Take the ML-estimated transverse sound speed of CaMg(GeO3)2 to be 3.72 km s⁻¹.